Estimates from a network trained on simulations for possibly hypothetical materials.

## bilayer Ca2CuO2I2
ML-r2SCAN+rVV10 results
remark: this method failed a lab check
work of adhesion (Wad): 0.254 J m⁻²

## bilayer ZnGa2S4
ML-r2SCAN+rVV10 results
remark: this method failed a lab check
work of adhesion (Wad): 0.383 J m⁻²

## bilayer Ca(OH)2
ML-r2SCAN+rVV10 results
remark: this method failed a lab check
work of adhesion (Wad): 0.461 J m⁻²

## CrGeTe3 homobilayer
ML-r2SCAN+rVV10 results
remark: this method failed a lab check
work of adhesion (Wad): 0.286 J m⁻²

## FeSb2S7 homobilayer
ML-r2SCAN+rVV10 results
remark: this method failed a lab check
work of adhesion (Wad): 0.318 J m⁻²

## ThYSe6 homobilayer
ML-r2SCAN+rVV10 results
remark: this method failed a lab check
work of adhesion (Wad): 0.346 J m⁻²

## ScAgI4 homobilayer
ML-r2SCAN+rVV10 results
remark: this method failed a lab check
work of adhesion (Wad): 0.208 J m⁻²

## NbYbTe4 homobilayer
ML-r2SCAN+rVV10 results
remark: this method failed a lab check
work of adhesion (Wad): 0.351 J m⁻²

## bilayer Zr2Tl2Se5
ML-r2SCAN+rVV10 results
remark: this method failed a lab check
work of adhesion (Wad): 0.301 J m⁻²

## As2SO6 homobilayer
ML-r2SCAN+rVV10 results
remark: this method failed a lab check
work of adhesion (Wad): 0.315 J m⁻²

## NbBr2 homobilayer
ML-r2SCAN+rVV10 results
remark: this method failed a lab check
work of adhesion (Wad): 0.231 J m⁻²

## SnF4 homobilayer
ML-r2SCAN+rVV10 results
remark: this method failed a lab check
work of adhesion (Wad): 0.472 J m⁻²

## TaRuS4 homobilayer
ML-r2SCAN+rVV10 results
remark: this method failed a lab check
work of adhesion (Wad): 0.364 J m⁻²

## TaNiTe2 homobilayer
ML-r2SCAN+rVV10 results
remark: this method failed a lab check
work of adhesion (Wad): 0.372 J m⁻²

## FeS2 homobilayer
ML-r2SCAN+rVV10 results
remark: this method failed a lab check
work of adhesion (Wad): 0.495 J m⁻²

## bilayer IrInO4
ML-r2SCAN+rVV10 results
remark: this method failed a lab check
work of adhesion (Wad): 0.462 J m⁻²

## SbTe2 homobilayer
ML-r2SCAN+rVV10 results
remark: this method failed a lab check
work of adhesion (Wad): 0.362 J m⁻²

## TaLiP2Se6 homobilayer
ML-r2SCAN+rVV10 results
remark: this method failed a lab check
work of adhesion (Wad): 0.259 J m⁻²

## VCrSe5 homobilayer
ML-r2SCAN+rVV10 results
remark: this method failed a lab check
work of adhesion (Wad): 0.421 J m⁻²

## bilayer TaTi2Te3
ML-r2SCAN+rVV10 results
remark: this method failed a lab check
work of adhesion (Wad): 0.390 J m⁻²

## NbGa4O4F(H2O)2 homobilayer
ML-r2SCAN+rVV10 results
remark: this method failed a lab check
work of adhesion (Wad): 0.516 J m⁻²

## TaMnTe4 homobilayer
ML-r2SCAN+rVV10 results
remark: this method failed a lab check
work of adhesion (Wad): 0.356 J m⁻²

## ScAgP2S6 homobilayer
ML-r2SCAN+rVV10 results
remark: this method failed a lab check
work of adhesion (Wad): 0.242 J m⁻²

## bilayer RhSCl
ML-r2SCAN+rVV10 results
remark: this method failed a lab check
work of adhesion (Wad): 0.276 J m⁻²